Estimates for ideal, clean interfaces

Q: What does ML-estimated r2SCAN+rVV10 give for orthorhombic SrCaSi(001) with a bcc Ta(110) overlayer (remark: this method failed a lab check: work of separation)?
A: The work of separation is 2.02 J/m².

Task: estimate the ML-estimated r2SCAN+rVV10 result for Cmcm ZrTe5(010) on I4/mmm Ca4As2O(101) (remark: this method failed a lab check: work of separation).
Answer: work of separation 0.59 J/m²

Q: What does ML-estimated r2SCAN+rVV10 give for Fe(110)/MgB-terminated MgB2(10−14) (aluminium diboride structure) (remark: this method has passed no lab check, and failed one on pairs that react)?
A: The work of separation is 3.44 J/m².

Q: What does ML-estimated r2SCAN+rVV10 give for Cmc21 Al4CO4(010) on R-3m CuFeO2(01-12)?
A: The work of separation is 1.17 J/m².

Q: What does ML-estimated r2SCAN+rVV10 give for rhombohedral CaCN2(11-20) with a tetragonal MoSi2(001) overlayer (remark: this method failed a lab check: work of separation)?
A: The work of separation is 1.09 J/m².

Task: estimate the ML-estimated r2SCAN+rVV10 result for rhombohedral Sr3P2O8(01-12) with a monoclinic NbSb2(20-1) overlayer (remark: this method failed a lab check: work of separation).
Answer: work of separation 0.49 J/m²

Q: What does ML-estimated r2SCAN+rVV10 give for TiAl(101) on SiO2(0001) (quartz structure) (remark: this method failed a lab check: a work of adhesion's change between two substrates)?
A: The work of separation is 0.29 J/m².

Task: estimate the ML-estimated r2SCAN+rVV10 result for cubic MgAu(111) with a hexagonal Sc5Si3(0001) overlayer.
Answer: work of separation 3 J/m²